Machine-learning estimates, not calculations

According to ML-predicted HSE06 hybrid DFT, vacancy-assisted diffusion of substitutional gold on carbon sites in diamond-cubic C (q=-1) has a migration barrier of 9.86 eV.
According to ML-estimated r2SCAN meta-GGA, P migration by the interstitial mechanism in AlN (P63mc) (wurtzite, charge +1) has a migration barrier of 1.22 eV.
According to surrogate r2SCAN meta-GGA, migration of the gold interstitial in diamond-cubic Ge (q=-1) has a migration barrier of 0.57 eV.
According to ML-predicted r2SCAN meta-GGA, migration of the nitrogen interstitial in zinc blende CdTe (q=0) has a migration barrier of 0.78 eV.